These calculated values have been blurred a little, so none is exact

Q: What does approximate HSE06 give for interstitial hydrogen beside a missing nitrogen atom in bulk hexagonal BN?
A: The Fermi-level-dependent binding energy at the valence band's top is -0.26 eV.

Task: estimate the approximate HSE06 result for yttrium at a hafnium site beside gallium on the hafnium site in HfZrO4 (Pc) (an ordered alloy) (remark: the host may rearrange around Ga_Hf–Y_Hf(+2); the host may rearrange around Ga_Hf–Y_Hf(+1)).
Answer: +2/+1 thermodynamic level (from VBM) 0.4 eV

Q: What does approximate HSE06 give for a barium atom occupying a hafnium site paired with zirconium in place of one hafnium atom in monoclinic HfO2 (remark: the host may rearrange around Ba_Hf–Zr_Hf(0))?
A: The E(0/-2) − E_VBM is 1.87 eV.

Q: What does approximate HSE06 give for substitutional N on the O site next to the N_O substitutional defect in monoclinic ZrO2?
A: The binding energy of the complex formed via N_O(-1) + N_O(+2) → N_O–N_O(+1) is 2.23 eV.

Task: estimate the approximate HSE06 result for the S_O-S_O pair in α-quartz SiO2.
Answer: CBM-referenced depth of ε(+1/0) 5.53 eV

Q: What does approximate HSE06 give for In on Si's site next to interstitial Fe in silicon?
A: The binding energy associated with In_Si(-1) + Fe_i(+1) → In_Si–Fe_i(0) is 0.21 eV.

Task: estimate the approximate HSE06 result for Si substituting for C beside an Al atom occupying a C site in C (Fd-3m).
Answer: 0/-1 thermodynamic level below the CBM 1.98 eV

Task: estimate the approximate r2SCAN result for the -2 state of interstitial O atoms in Si3N4 (P63/m) (β-phase).
Answer: migration barrier (along [0 0 1]) 0.38 eV

Q: What does approximate HSE06 give for F in place of one O atom paired with a V_Sn vacancy in rutile SnO2 (P42/mnm) (remark: F_O–v_Sn can rearrange into a lower defect)?
A: The -2/-3 ionization level above the VBM is 2.09 eV.

Q: What does approximate HSE06 give for the first-neighbour pair formed by a single Al atom replacing Ga and a single Ca atom replacing Ga in monoclinic Ga2O3?
A: The transition level above valence band (+1/0) is 0.3 eV.

Q: What does approximate HSE06 give for the interstitial W atom in the +2 charge state in Y2O3 (bixbyite, unpaired electrons: 2)?
A: The migration enthalpy (in all three dimensions) is 2.59 eV.

Task: estimate the approximate HSE06 result for substitutional F on the N sublattice diffusing with a N vacancy, q = +3 in Si2N2O (orthorhombic) (remark: r2SCAN's barrier changed by -0.31 eV from the smaller supercell to the larger, so it may not be converged in the cell's size; The guest and the vacancy have formal charges of one sign, so they may repel, and be kept together only by the definition; At the highest saddle the closed shell isn't the lowest electronic state).
Answer: migration enthalpy (along [0 1 0]) 4.4 eV